Bi2NiLuO6 (R3), at 300 K | ML-r2SCAN+U | monoisotopic lattice thermal conductivity: 3.0 W m⁻¹ K⁻¹
Mg2Be9ZnS12 (#155), temperature: 300 | ML-r2SCAN+rVV10 | mean κ_lat at room temperature with no phonon–isotope scattering (r2SCAN phonon BTE): 10 W m⁻¹ K⁻¹
Y3ScO6 (#146), calculated at 300 K | ML-r2SCAN meta-GGA | monoisotopic lattice thermal conductivity: 10 W m⁻¹ K⁻¹
Ca5Be2Zn4As8 (C2/m), at 300 K | ML-r2SCAN meta-GGA | monoisotopic lattice thermal conductivity: 2.6 W m⁻¹ K⁻¹
Ca6ZrO8 (#225) | ML-r2SCAN meta-GGA | mean κ_lat at room temperature with no phonon–isotope scattering (r2SCAN phonon BTE): 8 W m⁻¹ K⁻¹
KYS2O8 (#130), calculated at 300 K | ML-r2SCAN meta-GGA | monoisotopic lattice thermal conductivity: 2.2 W m⁻¹ K⁻¹
SrCaGeS4 (#11), calculated at 300 K | ML-r2SCAN meta-GGA | monoisotopic lattice thermal conductivity: 0.9 W m⁻¹ K⁻¹
Ti4Zn8Te3O21 (#2) | ML-r2SCAN meta-GGA | mean κ_lat at room temperature with no phonon–isotope scattering (r2SCAN phonon BTE): 2.7 W m⁻¹ K⁻¹
Gd6Zr2W5O24 (#15), temperature: 300 | ML-r2SCAN+rVV10 | mean κ_lat at room temperature with no phonon–isotope scattering (r2SCAN phonon BTE): 4 W m⁻¹ K⁻¹
Sr2Ca2As2O (#139), calculated at 300 K | ML-r2SCAN+rVV10 | monoisotopic lattice thermal conductivity: 5 W m⁻¹ K⁻¹
potassium silicide (KSi) (#142) | ML-r2SCAN meta-GGA | mean κ_lat at room temperature with no phonon–isotope scattering (r2SCAN phonon BTE): 0.6 W m⁻¹ K⁻¹
BaSrLaNbO6 (#16), calculated at 300 K | ML-r2SCAN meta-GGA | monoisotopic lattice thermal conductivity: 1.4 W m⁻¹ K⁻¹